# A fitted model's guesses for possibly hypothetical materials

compound, space group, case, method, four phonon percent of heat carrying phonons scattering
Mg7CaTe4O16, "P-1, #2", T/K = 300, ML-r2SCAN+U, 6
Ca10Ti4CO20, "C2, #5", T/K = 300, ML-r2SCAN meta-GGA, 14
Na2Ca2As3O9N, "P213, #198", T/K = 300, ML-r2SCAN meta-GGA, 16
MgSc2Cr4O10, P21, at 300 K, ML-r2SCAN+U, 2.9